Rough figures, taken from calculations and perturbed at random

compound & case & functional & remark & result \\
\hline
zinc-blende gallium monoarsenide & $\mathrm{Si_{As}}$-$\mathrm{H_{i}}$ & approximate HSE & - & complex binding energy (positive means attraction) for $\mathrm{Si_{As}}$′ + $\mathrm{H_{i}}^{•}$ -> ($\mathrm{Si_{As}}$–$\mathrm{H_{i}}$)$^{×}$ 1.05 eV \\
zircon-type hafnium(IV) silicate & $\mathrm{P_{Si}}$-$\mathrm{Si_{Hf}}$ & approximate HSE & P_Si–Si_Hf(-4) may not be converged; the host may rearrange around P_Si–Si_Hf(-4) & transition level ε(-1/-4) measured down from the CBM 1.26 eV \\
diamond (carbon) & $\mathrm{Be_{C}}$-$\mathrm{O_{C}}$ & approximate HSE & - & complex binding energy (positive means attraction) for $\mathrm{Be_{C}}$′′ + $\mathrm{O_{C}}^{×}$ -> ($\mathrm{Be_{C}}$–$\mathrm{O_{C}}$)′′ 2.92 eV \\
wurtzite gallium mononitride & $\mathrm{As_{N}}$-$\mathrm{Ge_{Ga}}$ & approximate HSE & - & complex binding energy (positive means attraction) for E$_F$ = E$_v$ + E$_g$/2 0.6 eV \\